These calculated values have been blurred a little, so none is exact

approximate r2SCAN run on CaF2, vacancy-assisted O on F sites (with V_F), q = 0, fluorite-type finished: kinetic barrier to long-range diffusion (in all three dimensions) = 0.88 eV